ML-hybrid DFT (HSE06) predicts that AgPtAuO4 (space group Imma) has an estimated band gap of 1.55 eV.

ML-hybrid DFT (HSE06) gives Ba$_5$As$_4$ (space group Cmce) an estimated band gap of 1.16 eV.

ML-hybrid DFT (HSE06) predicts that RbZr$_4$ReN$_8$ (space group P2$_1$) has an estimated band gap of 2.47 eV.

ML-hybrid DFT (HSE06) predicts that NaY3NbFe2Os3O18 (space group P-1) has an estimated band gap of 1.76 eV.

ML-hybrid DFT (HSE06) predicts that Ag$_3$SeBr (space group C2/m) has an estimated band gap of 0.88 eV.

ML-hybrid DFT (HSE06) predicts that Cu$_5$Si$_2$S (space group P4$_2$/m) has an estimated band gap of 0.00 eV.

ML-DD-r2SCANH with spin-orbit coupling gives Cu$_2$BeO$_2$ (space group P$\bar{3}$) an estimated band gap of 2.30 eV.

ML-hybrid DFT (HSE06) predicts that InPt4N6 (space group P4/mbm) has an estimated band gap of 0.00 eV.

ML-hybrid DFT (HSE06) predicts that Cs$_2$CdSn$_2$Bi$_2$Se$_8$ (space group R3) has an estimated band gap of 1.53 eV.

ML-hybrid DFT (HSE06) gives MgBa$_8$O$_{20}$ (space group Pm) an estimated band gap of 3.89 eV.

ML-hybrid DFT (HSE06) predicts that KNa$_2$PbF$_5$ (space group P2/c) has an estimated band gap of 5.66 eV.

ML-hybrid DFT (HSE06) predicts that K$_2$ZrWO$_6$ (space group P2$_1$/c) has an estimated band gap of 3.50 eV.

ML-hybrid DFT (HSE06) gives Tm7As3S6 (space group P-31m) (remark: 4f levels left out) an estimated band gap of 0.80 eV.

ML-hybrid DFT (HSE06) predicts that Na$_3$TaNb$_2$O$_6$ (space group P6$_3$/mmc) has an estimated band gap of 2.19 eV.

ML-hybrid DFT (HSE06) predicts that Ba$_2$Sn$_2$Ge$_2$Se$_9$ (space group Fddd) has an estimated band gap of 1.65 eV.

ML-evGW0 predicts that AlNbF$_8$ (space group Cmcm) has an estimated band gap of 9.91 eV.

ML-hybrid DFT (HSE06) predicts that SrBa$_3$Gd$_8$O$_{16}$ (space group Pmn2$_1$) has an estimated band gap of 4.74 eV.

ML-hybrid DFT (HSE06) gives SrNiH4 (space group Cmcm) an estimated band gap of 0.17 eV.

ML-hybrid DFT (HSE06) predicts that LaMgZnNbAs4 (space group Cc) has an estimated band gap of 0.74 eV.

ML-hybrid DFT (HSE06) gives Rb2TiI2Cl4 (space group I4/mmm) an estimated band gap of 2.25 eV.

ML-DD-r2SCANH with spin-orbit coupling predicts that InTi$_2$O$_5$ (space group P2/m) has an estimated band gap of 3.09 eV.

ML-hybrid DFT (HSE06) gives Pd$_4$NiAlB$_4$ (space group Cmcm) an estimated band gap of 0.00 eV.

ML-GW (G₀W₀@HSE06) predicts that AgAuNi$_2$O$_4$ (space group P2$_1$/m) has an estimated band gap of 1.77 eV.

ML-hybrid DFT (HSE06) gives Fr$_4$Ga$_2$PoAs$_2$O$_4$ (space group C2/m) an estimated band gap of 1.98 eV.

ML-hybrid DFT (HSE06) predicts that Ba$_2$Sm$_2$ZnMn$_2$TiO$_{11}$ (space group P1) (remark: 4f levels left out) has an estimated band gap of 1.76 eV.

ML-hybrid DFT (HSE06) predicts that V$_3$ZnNi$_2$F$_{15}$ (space group R$\bar{3}$) has an estimated band gap of 3.24 eV.

ML-hybrid DFT (HSE06) predicts that LiGdHg$_{30}$O$_8$S$_{24}$ (space group Cm) has an estimated band gap of 0.44 eV.

ML-hybrid DFT (HSE06) predicts that TlPdF$_3$ (space group Immm) has an estimated band gap of 2.58 eV.

ML-hybrid DFT (HSE06) predicts that Ag$_2$CdGeTe$_2$S$_2$ (space group C2) has an estimated band gap of 1.13 eV.

ML-hybrid DFT (HSE06) gives Ti$_4$Ta$_5$W$_4$Al$_3$ (space group Fm$\bar{3}$m) an estimated band gap of 0.00 eV.

ML-hybrid DFT (HSE06) predicts that Sr$_3$Lu$_2$O$_5$F$_2$ (space group I$\bar{4}$2d) has an estimated band gap of 5.12 eV.

ML-hybrid DFT (HSE06) gives Rb$_6$AcCe$_2$Sc$_3$S$_{12}$ (space group C2/m) an estimated band gap of 2.68 eV.